{"compound": "Sr₃WO₆ (tristrontium tungstate)", "space_group": "I4/m, tetragonal", "method": "ML-r2SCAN+U", "estimated least direct gap [eV]": 3.63}